Estimates, from a fitted model

For each compound: ML-estimated band gap [eV]; ML-estimated Young's modulus [GPa]; ML-estimated volume per atom [Å³]; ML-estimated Debye temperature [kelvins]; ML-estimated bulk modulus [GPa]
Ag₃Fe₄Se₁₃Tb₂: 0.44 54 21.6 200 52
Tl₀.₉₅K₀.₀₅PbI₃: 2.20 19.3 40.7 99.9 15
Ca₂Fe₂O₆Zn (C2/m): 2.04 153 11.75 478 140
O₆SmSr₂V: 2.87 131 14.74 397 110
N₂RbV: 1.57 92 17.09 353 73
Rb0.4Na0.1GePb1.75S4: 2.07 36.8 25.9 183 27
BaLiAsSe3: 1.86 39.6 27.1 197 28
AgAuSe₄: 0.67 42.7 23.1 181 37
Br₃H₂O₁₁V: 2.90 32.2 13.63 258 20
LaAlTe3: 1.14 46.7 32.0 189 40
KCrTe3O8: 2.73 59 15.69 275 37
CsDyZn₀.₉₄Ba₀.₀₆Se₃: 2.49 40.6 30.1 177 27
Ge₂Mo₃O₇Tm₄: 0.98 190 13.82 361 150
As₄Ni₄O₁₇W: 3.43 137 11.63 461 100
LiBiCu0.4Pd1.6O4 (P4/nmm): 1.23 87 12.87 287 80
N₀.₁B₀.₉: 2.14 443 7.17 1264 210
RuO1.33S0.57: 1.51 316 11.30 547 240
K0.7Li1.3O2 (P63/mmc): 2.94 78 11.62 496 51
BiSBr₀.₅₇Cl₀.₄₃: 1.85 35.5 26.0 155 29
K₂Na₀.₀₃Ag₀.₉₇BiI₂Br₄: 2.18 20.4 36.0 133 20
Cl₄Cu₃S₂Zn: 2.46 40.1 20.5 226 38
ClK₃O₄Te (P4/nmm): 4.10 34.2 20.3 245 27
Na2KFeF6: 3.90 52 14.28 369 42
ScSe₂ (Pa-3): 0.93 87 22.2 286 69
Bi1.23In0.77S3: 1.39 52 24.0 207 43
CsO₈ScW₂: 4.39 54 18.82 251 34
LiNbO₆Te: 3.40 169 11.37 496 110
AgIr2Se0.24S3.76: 0.59 89 18.25 217 110
Eu0.85Sr0.15O (Fm-3m): 1.20 132 17.15 345 100
KMg0.2Te1.8O6: 2.07 119 14.41 371 100
MoO₄Pb₂: 2.01 54 16.36 204 43
As₄Rb₇Ta: 1.17 18.4 37.4 134 17